Q: What does ML-DFT-r2SCAN give for SnHfB2O7 (Pc, #7)?
A: The maximum longitudinal piezoelectric strain coefficient is 2 pC/N.

Q: What does ML-r2SCAN+rVV10 and r2SCAN give for Sn2Mg2SbP3 (C2, #5)?
A: The maximum longitudinal piezoelectric strain coefficient is 2 pC/N.

Task: estimate the ML-r2SCAN+U and HSE06 result for LuCr3B4O12 (R32, #155).
Answer: maximum longitudinal piezoelectric strain coefficient 4 pC/N

Task: estimate the ML-DFT-r2SCAN result for the yttrium aluminum vanadium oxide YAlV2O8 (I-4m2, #119).
Answer: maximum longitudinal piezoelectric strain coefficient 1 pC/N

Q: What does ML-DFT-r2SCAN give for Mg2Zr3ScSbO12 (Pc)?
A: The maximum longitudinal piezoelectric strain coefficient is 4 pC/N.

Task: estimate the ML-r2SCAN+rVV10 and r2SCAN result for the silver strontium indium sulfide AgSrInS3 (Cm, #8).
Answer: maximum longitudinal piezoelectric strain coefficient 15 pC/N

Q: What does ML-r2SCAN+rVV10 and r2SCAN give for Ga4In8AlSc3As16 (Pc, #7)?
A: The maximum longitudinal piezoelectric strain coefficient is 2 pC/N.

Task: estimate the ML-DFT-r2SCAN result for GeC (F-43m, #216).
Answer: maximum longitudinal piezoelectric strain coefficient 0 pC/N

Q: What does ML-r2SCAN+rVV10 and r2SCAN give for SP5 (C2)?
A: The maximum longitudinal piezoelectric strain coefficient is 5 pC/N.

Q: What does ML-DFT-r2SCAN give for Cu3Ge3SbAs2S6 (I-4)?
A: The maximum longitudinal piezoelectric strain coefficient is 2 pC/N.

Task: estimate the ML-r2SCAN and HSE06 result for the lanthanum yttrium oxide LaY15O24 (C2, #5).
Answer: maximum longitudinal piezoelectric strain coefficient 0 pC/N

Task: estimate the ML-r2SCAN+rVV10 and r2SCAN result for the magnesium mercury cobalt telluride MgHg2CoTe4 (I-42m, #121).
Answer: maximum longitudinal piezoelectric strain coefficient 2 pC/N

Q: What does ML-DFT-r2SCAN give for the magnesium zirconium copper sulfide Mg4Zr3Cu4S12 (I-4, #82)?
A: The maximum longitudinal piezoelectric strain coefficient is 3 pC/N.

Task: estimate the ML-r2SCAN+rVV10 and r2SCAN result for GaAgSiS4 (C2, #5).
Answer: maximum longitudinal piezoelectric strain coefficient 5 pC/N

Q: What does ML-DFT-r2SCAN give for half-Heusler GaLiSi?
A: The maximum longitudinal piezoelectric strain coefficient is 2 pC/N.

Task: estimate the ML-DFT-r2SCAN result for K3Y3(BO3)4 (P63mc).
Answer: maximum longitudinal piezoelectric strain coefficient 5 pC/N

Task: estimate the ML-DFT-r2SCAN result for Sr2YInS5 (Cmc21).
Answer: maximum longitudinal piezoelectric strain coefficient 7 pC/N

Q: What does ML-DFT-r2SCAN give for Ba4ZnCdO6 (Cmc21)?
A: The maximum longitudinal piezoelectric strain coefficient is 11 pC/N.

Task: estimate the ML-DFT-r2SCAN result for GaHgON (Pmc21, #26).
Answer: maximum longitudinal piezoelectric strain coefficient 7 pC/N

Task: estimate the ML-DFT-r2SCAN result for the actinium barium hydride AcBa2H7 (P41212, #92).
Answer: maximum longitudinal piezoelectric strain coefficient 1 pC/N

Task: estimate the ML-DFT-r2SCAN result for RhZn2SbO6 (R3, #146).
Answer: maximum longitudinal piezoelectric strain coefficient 4 pC/N

Q: What does ML-r2SCAN+rVV10 and r2SCAN give for YLiGeS4 (P21, #4)?
A: The maximum longitudinal piezoelectric strain coefficient is 6 pC/N.

Task: estimate the ML-r2SCAN+rVV10 and PBEsol+U result for In2MnTeSe3 (P1, #1).
Answer: maximum longitudinal piezoelectric strain coefficient 6 pC/N

Task: estimate the ML-DFT-r2SCAN result for the copper platinum tungsten oxide CuPtWO6 (Cmm2, #35).
Answer: maximum longitudinal piezoelectric strain coefficient 3 pC/N